Q: What does ML-r²SCAN on a learned potential's paths give for Sr migration by the vacancy mechanism in Sr2Zr4AgIrPd2 (P4/mmm) (path: the easiest)?
A: The migration barrier is 0.7 eV.

Q: What does ML-DFT (r2SCAN) give for La2Cu4AgGe3 (P-4m2)?
A: The plasma frequency is 3.9 eV.

Q: What does ML-DFT (r2SCAN) give for a dilute Fe solute in Ti (P63/mmc)?
A: The heat of solution from its element is 0.6 eV.

Task: estimate the ML-DFT (r2SCAN) result for Zr6CuGa2 (P-62m).
Answer: formation energy -0.4 eV per atom